Machine-learning estimates, not calculations

P63/mmc Lu(10-11) on Pbam Y4C5(100); estimated r2SCAN+rVV10; interface separation energy: 2.4 J/m2
film of cubic Pd₁₃Te₃(100) on cubic NbO(100); estimated r2SCAN+rVV10; interface separation energy: 3.6 J/m2
Pbcn AlTaO4(010) on F-43m ThNiSn(110); estimated r2SCAN+rVV10; interface separation energy: 1.3 J/m2
film of orthorhombic BaGeO₃(001) on orthorhombic PtF₄(010); estimated r2SCAN+rVV10; interface separation energy: 1.3 J/m2
film of tetragonal SrS₂(001) on orthorhombic YCuS₂(100); estimated r2SCAN+rVV10; interface separation energy: 1.1 J/m2
Pmmn Ag3Sn(001) on Cmcm ZrSi(010); estimated r2SCAN+rVV10; interface separation energy: 1.7 J/m2
film of tetragonal CoGa₃(001) on hexagonal Na₃As(0001); estimated r2SCAN+rVV10 (remark: this method failed a lab check: work of separation); interface separation energy: 1.2 J/m2
film of orthorhombic CaH₂(011) on zinc-blende BeTe(110); estimated r2SCAN+rVV10; interface separation energy: 1 J/m2
film of orthorhombic ScAlO₃(100) on half-Heusler LiZnN(110); estimated r2SCAN+rVV10; interface separation energy: 1.9 J/m2
P6/mmm LaCu2(0001) on Fm-3m HfO2(111); estimated r2SCAN+rVV10 (remark: this method failed a lab check: work of separation); interface separation energy: 1.2 J/m2
film of cubic PdCu₃(100) on cubic YPt₃(100); estimated r2SCAN+rVV10; interface separation energy: 4 J/m2
CuPd(110)/CaTiO₃(001); estimated r2SCAN+rVV10 (remark: this method failed a lab check: a work of adhesion's change between two substrates); work of interfacial separation per unit area: 1.2 J/m2
film of orthorhombic FeAl₆(100) on β′-TaRu(101); estimated r2SCAN+rVV10; interface separation energy: 3.7 J/m2
film of L12 VIr₃(111) on cubic ZrO₂(111); estimated r2SCAN+rVV10 (remark: this method failed a lab check: work of separation); interface separation energy: 1.6 J/m2
film of monoclinic Pt₃Si(10-1) on rhombohedral MnTiO₃(01-12); estimated r2SCAN+rVV10 (remark: this method failed a lab check: work of separation); interface separation energy: 1.5 J/m2
film of cubic SrHg(111) on cubic LaSn₃(100); estimated r2SCAN+rVV10; interface separation energy: 1.5 J/m2
Ca(001) on Li3PO4(110) (lithiophosphate structure); estimated r2SCAN+rVV10 (remark: this method failed a lab check: a work of adhesion's change between two substrates); work of interfacial separation per unit area: 0.7 J/m2
P6/mmm LaCu2(10-10) on R-3m SrCN2(01-12); estimated r2SCAN+rVV10 (remark: this method failed a lab check: work of separation); interface separation energy: 1 J/m2
film of cubic Co₂MnSi(110) on rhombohedral Bi₃Se₄(0001); estimated r2SCAN+rVV10; interface separation energy: 1.4 J/m2
Co(0001)/Nb₂C(01−11); estimated r2SCAN+rVV10 (remark: this method has passed no lab check, and failed one on pairs that react); work of interfacial separation per unit area: 4 J/m2
film of cubic AuZn(100) on B2 TiTc(111); estimated r2SCAN+rVV10; interface separation energy: 3.7 J/m2
P63/mmc Ti(10-10) on I4/mmm MoSi2(001); estimated r2SCAN+rVV10; interface separation energy: 4.4 J/m2
Fd-3m YNi2(100) on Fm-3m ZrO2(110); estimated r2SCAN+rVV10 (remark: this method failed a lab check: work of separation); interface separation energy: 2 J/m2
film of pyrite-type PdSb₂(111) on orthorhombic PbBr₂(001); estimated r2SCAN+rVV10 (remark: this method failed a lab check: work of separation); interface separation energy: 0.8 J/m2